* Na6ZnO4 [P63mc], Te_O center, growth conditions most conducive to defect formation: ML-r2SCAN with HSE06 band edges (remark: further charges may be stable) E_form (E_F at midgap) 2.17 eV
* non-crystalline SiNbOxNy (Si:Nb = 52:48, O:N = 63:37): ML-r2SCAN with HSE06's shift (remark: a learned potential made the glass; this method failed a lab check) predicted Tauc gap 3.33 eV
* In (101)/single-layer WSSe (S side down): ML-r2SCAN+rVV10 unrelaxed interfacial cleavage energy 0.42 J/m2
* In0.8125Ga0.1875As/In0.75Al0.25As heterojunction, (001) orientation, at the in-plane lattice constant of AlP0.3125Sb0.6875: ML-HSE06 + SOC (remark: this method failed a lab check) valence band step from In0.75Al0.25As to In0.8125Ga0.1875As 0.15 eV
* CsRbMgGeTe4 [C2], (101) surface: ML-RPBE H adsorption energy (RPBE) 0.57 eV
* non-crystalline Hf0.65Al0.25Ti0.06Si0.04O1.875: ML-r2SCAN+rVV10 (remark: a learned potential made the glass) energy of formation ΔE_f -3.56 eV/atom
* Na2NpS3 [C2/m]: ML-r2SCAN meta-GGA bulk modulus 39.9 GPa
* Hg0.25Zn0.75Se/In0.625Al0.375As0.625Sb0.375 heterojunction, (001) orientation, at the in-plane lattice constant of InP: ML-HSE06 + SOC (remark: this method failed a lab check) conduction band step from Hg0.25Zn0.75Se to In0.625Al0.375As0.625Sb0.375 0.40 eV
* RbV3O6(SeO3)2 [P63], (10-11) surface, from the bulk band edges: ML-HSE06 hybrid DFT E_vac − E_VBM 8.21 eV
* In0.3125Ga0.6875As/Al0.375Ga0.625Sb on GaAs(001): ML-HSE06 + SOC (remark: this method failed a lab check) conduction band step from In0.3125Ga0.6875As to Al0.375Ga0.625Sb 0.39 eV
* amorphous Si65Y20Ba15 oxynitride with 40% N: ML-r2SCAN meta-GGA (remark: a learned potential made the glass) dielectric constant κ (static) 10.8
* Ca3Al2N4 [C2/c], Si on Al's site: ML-r2SCAN with HSE06 band edges (remark: further charges may be stable) (1+/0) defect level above the top of the valence band 3.71 eV